monolayer GaTe on Rh(110)
functional: ML-r2SCAN+rVV10 with HSE06 band edges
remark: this method failed a lab check
electron injection barrier: 0.9 eV